Estimates, from a fitted model

ML-estimated a lattice parameter [angstroms]:
GdOSb (I4/mmm) is 3.986
LaGeRu (I41/amd) is 4.285
Fe2.32Ni0.68P (I-4) is 9.64
Pr4IrAl (F-43m) is 13.09
Cs5CaNi4Cl15 (P63/mmc) is 7.94
Zn3H2S2O10 (P43212) is 6.73
ErCuBi2 (P4/nmm) is 4.292
LiPdI3 (Pm-3m) is 6.89